Surrogate-model predictions for materials that may not exist (not calculations).

Compound  Symmetry  Case  Functional  Remark  Result
NiHfO3  #161  -  ML-r²SCAN+U  without LO-TO splitting  highest Γ-point phonon frequency 741 1/cm
non-crystalline SiYAlON (26.8 at.% Si, 9.1 at.% Y, 3.6 at.% Al, 36.3 at.% O and 24.2 at.% N)  -  -  ML-DFT (r2SCAN)  a learned potential made the glass  static dielectric constant 9.7
Na2Pb3Br8  #166  (20-25)-oriented surface  ML-r²SCAN+rVV10  -  VBM depth below vacuum 6.66 eV
non-crystalline aluminum scandium silicon oxide (Sc/(Al+Sc+Si) = 0.17, Si/(Al+Sc+Si) = 0.08)  -  -  ML-r²SCAN+rVV10  a learned potential made the glass  E_form -3.30 eV atom⁻¹
PdPb2 contact on Si(001), with segregated C  -  -  ML-DFT (r2SCAN)  -  interfacial energy γ 0.82 J/m^2
Ni(001) coating on BaWO4(101)  -  -  ML-r²SCAN+rVV10  this method failed a lab check  ideal work of separation (W_sep) 0.76 J/m^2
cubic Ir3Ge7(110) contact on cubic ZnSe(110)  -  -  ML-r²SCAN+rVV10 with HSE06 band edges  this method failed a lab check  Schottky barrier height for electrons 0.98 eV
Au(110)–1L-WSSe (Se side down) interface  -  -  ML-r²SCAN+rVV10 with HSE06 band edges  this method failed a lab check  Schottky barrier height for electrons 0.90 eV
amorphous Te57La19Bi14Ta10 oxide  -  -  ML-r²SCAN+rVV10  a learned potential made the glass  tensile modulus 47.9 GPa
amorphous In63Al26Sn11 oxide  -  -  ML-r²SCAN+rVV10  a learned potential made the glass  density ρ 6.05 g/cm^3
TaS  #221  -  ML-DFT (r2SCAN)  -  ρ(300 K) 28.5 μΩ-cm
β-Al0.25In0.25Ga1.5O3/β-Al1.25Ga0.75O3 interface, (001) orientation, at the in-plane lattice constant of β-Al1.25In0.25Ga0.5O3  -  -  an ML model of a dielectric-dependent hybrid with spin–orbit coupling  this method failed a lab check  valence band step from β-Al1.25Ga0.75O3 to β-Al0.25In0.25Ga1.5O3 0.24 eV
AcZr6Cu3Te2Ir  #189  -  ML-DFT (r2SCAN)  -  predicted band gap Eg 0.00 eV
AlSb/InAs0.5Sb0.5 on In0.3125Ga0.6875Sb(001)  -  -  ML-HSE06 with spin–orbit coupling  this method failed a lab check  valence band step from InAs0.5Sb0.5 to AlSb -0.20 eV
β-Al0.75In0.5Ga0.75O3/β-Al1.5In0.5O3 interface, (001) orientation, at the in-plane lattice constant of β-Ga2O3  -  -  an ML model of a dielectric-dependent hybrid with spin–orbit coupling  this method failed a lab check  conduction band step from β-Al0.75In0.5Ga0.75O3 to β-Al1.5In0.5O3 0.77 eV
TiV2N  P4/nmm  N migration by the vacancy mechanism, path: the easiest  ML-r²SCAN on a learned potential's paths  -  migration energy ΔEm 2.81 eV